Machine-learning estimates, not calculations

ML-estimated r2SCAN+rVV10 predicts that Fe₄N(110) [Pm-3m]/NaI(110) [Fm-3m] (remark: this method failed a lab check: work of separation) has a work of separation of 0.65 J/m².
ML-estimated r2SCAN+rVV10 predicts that ZrB₂(11-20) [P6/mmm]/RuO₂(101) [P4₂/mnm] has a work of separation of 3.91 J/m².
ML-estimated r2SCAN+rVV10 gives Ni₃N(11-21) [P6₃22]/Fe(110) [Im-3m] a work of separation of 4.19 J/m².
ML-estimated r2SCAN+rVV10 gives Ba₂Nb₅O₉(001) [P4/mmm]/Re(0001) [P6₃/mmc] a work of separation of 1.96 J/m².
ML-estimated r2SCAN+rVV10 gives TiRu(100) [Pm-3m]/TiPtSn(100) [F-43m] (remark: this method failed a lab check: work of separation) a work of separation of 3.4 J/m².
ML-estimated r2SCAN+rVV10 predicts that P4/mmm MnPt(110) on P-3m1 MgO2H2(0001) (remark: this method failed a lab check: work of separation) has a work of separation of 0.45 J/m².
ML-estimated r2SCAN+rVV10 gives NiSb(10-11) [P6₃/mmc]/PdAs₂(100) [Pa-3] a work of separation of 1.97 J/m².
ML-estimated r2SCAN+rVV10 gives Fm-3m PrH2(111) on C2/m Ni3Sn4(20-1) a work of separation of 1.81 J/m².
ML-estimated r2SCAN+rVV10 predicts that Nb₅Si₃(110) [I4/mcm]/Mo₃Ga(110) [Pm-3n] has a work of separation of 4.8 J/m².
ML-estimated r2SCAN+rVV10 predicts that SnS₂(0001) [P-3m1]/AgInO₂(01-12) [R-3m] has a work of separation of 0.47 J/m².
ML-estimated r2SCAN+rVV10 gives P6/mmm TiB2(0001) on P4bm Ba2TiSi2O8(110) (remark: this method failed a lab check: work of separation) a work of separation of 2.63 J/m².
ML-estimated r2SCAN+rVV10 predicts that MoO₂(101) [P4₂/mnm]/PbZrO₃(011) [Pbam] (remark: this method failed a lab check: work of separation) has a work of separation of 1.33 J/m².
ML-estimated r2SCAN+rVV10 predicts that CuPd(110) on YB2(10−11) (aluminium diboride structure) (remark: this method has passed no lab check, and failed one on pairs that react) has a work of separation of 3.29 J/m².
ML-estimated r2SCAN+rVV10 predicts that the C49-type TiSi₂(010)/In(101) interface (remark: this method has passed no lab check, and failed one on pairs that react) has a work of separation of 1.63 J/m².
ML-estimated r2SCAN+rVV10 predicts that the Mo₂C(110)/K(110) interface (remark: this method has passed no lab check, and failed one on pairs that react) has a work of separation of 1.06 J/m².
ML-estimated r2SCAN+rVV10 gives RuSb₂(110) [Pnnm]/Ba₂ZnN₂(001) [I4/mmm] a work of separation of 0.91 J/m².
ML-estimated r2SCAN+rVV10 predicts that ScGe(010) [Cmcm]/Ti₂C(100) [Fd-3m] has a work of separation of 2.25 J/m².
ML-estimated r2SCAN+rVV10 gives P63/mmc Lu(0001) on R-3m KDyS2(0001) (remark: this method failed a lab check: work of separation) a work of separation of 0.31 J/m².
ML-estimated r2SCAN+rVV10 gives Pm-3m Po(100) on P-3m1 Mg3Sb2(10-11) (remark: this method failed a lab check: work of separation) a work of separation of 0.54 J/m².
ML-estimated r2SCAN+rVV10 gives In(101) on KCl(110) (rock salt structure) (remark: this method failed a lab check: a work of adhesion's change between two substrates) a work of separation of 0.34 J/m².
ML-estimated r2SCAN+rVV10 gives YIr₂(110) [Fd-3m]/Ti₂GaC(0001) [P6₃/mmc] a work of separation of 4.88 J/m².
ML-estimated r2SCAN+rVV10 predicts that Sr(111) on NaF(110) (rock salt structure) (remark: this method failed a lab check: a work of adhesion's change between two substrates) has a work of separation of 0.56 J/m².
ML-estimated r2SCAN+rVV10 predicts that the C-terminated Ti₃AlC(111)/Sr(111) interface (remark: this method has passed no lab check, and failed one on pairs that react) has a work of separation of 2.16 J/m².
ML-estimated r2SCAN+rVV10 predicts that V(100) [Im-3m]/Rb₂P₃(111) [Fmmm] (remark: this method failed a lab check: work of separation) has a work of separation of 2.4 J/m².
ML-estimated r2SCAN+rVV10 gives TbZn(100) [Pm-3m]/ZrSi₂(021) [Cmcm] a work of separation of 2.87 J/m².
ML-estimated r2SCAN+rVV10 gives Ta₂Ni(110) [I4/mcm]/LaPd₃(110) [Pm-3m] a work of separation of 4.22 J/m².
ML-estimated r2SCAN+rVV10 gives P-62m Pd2Ge(10-10) on Pm-3m HoRh(110) a work of separation of 3.09 J/m².
ML-estimated r2SCAN+rVV10 gives NiSi₃P₄(102) [I-42m]/K₃OI(110) [Pm-3m] a work of separation of 0.43 J/m².
ML-estimated r2SCAN+rVV10 predicts that Ir₃Ge₇(110) [Im-3m]/Cu₂CdSiTe₄(110) [I-42m] (remark: this method failed a lab check: work of separation) has a work of separation of 1.29 J/m².
ML-estimated r2SCAN+rVV10 gives ScRh₃(111) [Pm-3m]/W₅Si₃(101) [I4/mcm] a work of separation of 4.75 J/m².
ML-estimated r2SCAN+rVV10 gives TiGa₃(101) [I4/mmm]/PrHg(100) [Pm-3m] a work of separation of 2.66 J/m².
ML-estimated r2SCAN+rVV10 gives the Si₂N₂O(110)/La(111) interface (remark: this method failed its lab check) a work of separation of 2.6 J/m².